Estimates, from a fitted model

# ML-estimated highest optical phonon frequency [wavenumbers]; ML-estimated T_m [kelvins]; ML-estimated bulk modulus [GPa]; ML-estimated atomic volume Ω [Å³/atom]
erbium sulfide (Er7S10): 334 1935 80 23.0
NdTeClO4: 782 1395 72 16.75
TmFePO: 569 1894 120 14.40
CeCCl: 1054 1517 49 20.7
Sr3Ru6Ge4O23: 845 1477 90 12.89
Ba2GeAl2O7 (P21, #4): 906 1856 90 15.31
Mg2NiO11V2W: 964 1522 110 11.35
Li4Hf2MoSi2O12: 1043 1613 120 10.91
Ba2MnSO6: 1034 1541 90 14.20
ErGe2W2: 291 2001 160 17.62
NaFeGeH2O5: 1948 977 73 10.73
La2N6SrV2: 870 1749 120 14.42
LiBr0.71Cl0.29: 211 810 29 19.92
Fe6Sn2N: 537 1227 130 12.72
Cs2MnN6NaO6: 1720 657 28 16.23
zirconium sulfide (ZrS5) (Cmcm, #63): 522 950 25 22.2